Approximate values: calculated results with some random noise added.

With the approximate HSE06 functional, the energy difference, interfacial interstitial minus principal interface site for Si₀.₅Ge₀.₅ on (111) Si with N substitution for either Ge or Si at the interface (1.95×10¹⁴ per cm²) (remark: another sort of site lies lower; the alloy is an ordered stand-in) works out to about -0.19 eV.
Note on Mgᵢ diffusion in zincblende zinc selenide (F4̄3m, charge state +2): ΔEm for 3D migration with approximate r²SCAN is about 1.15 eV.
When In substituting for Si in plane 3 (site 2, 4 Si neighbors) at the a-Ti₀.₅₀Si₀.₅₀/Si interface, sample 9 is treated with approximate r2SCAN (VASP, relaxed, spin orbit: False), the change in n-type Schottky barrier height is about 0.20 eV.
Our approximate PBE0 estimate of the binding energy Eb for V_Ga²⁻ + Hᵢ¹⁺ → (V_Ga–Hᵢ)¹⁻ (energy cost of separating the pair) for a complex of a gallium vacancy and a hydrogen interstitial in beta-gallium oxide (remark: v_Ga–H_i can rearrange into a lower defect; the host may rearrange around v_Ga(-2); v_Ga can rearrange into a lower defect) is 2.41 eV.
In this work, the binding energy Eb for Ge_Si⁰ + Naᵢ¹⁺ → (Ge_Si–Naᵢ)¹⁺ (energy cost of separating the pair) for a complex of a germanium substitutional on silicon and a sodium interstitial in quartz (silica) (P3₂21) at the approximate PBE0 level is 0.01 eV.
The short answer is that the approximate HSE06 metastable (1+/0) charge transition level below the CBM for a complex of a tin substitutional on silicon and a potassium interstitial in α-quartz silica (P3₂21) (remark: the host may rearrange around Sn_Si–K_i(0)) is about 2.4 eV.
Next is a Σ17(334) grain boundary in Mo with S at interstitial site 3, where approximate r²SCAN puts the segregation energy per defect at -2.86 eV.
In the approximate r2SCAN (VASP, relaxed, k points: 4) description of As substituting for Si in plane 2 (site 1, 4 Si neighbors) at the a-Ti₀.₅₀Si₀.₅₀/Si interface, sample 14, the change in n-type Schottky barrier height is -0.08 eV.
For reference, the approximate HSE06 max. ETS over solute jumps for vacancy-mediated silicon diffusion on the gallium sublattice in β-gallium oxide (C2/m, charge state -2) (remark: r2SCAN's barrier changed by +0.40 eV from the smaller supercell to the larger, so it may not be converged in the cell's size) is 3.78 eV.
If approximate HSE06 is used for Sr on La's site next to interstitial H in hexagonal La2O3 (P-3m1), the resulting metastable (0/1−) charge transition level below the CBM is about 0.0 eV.
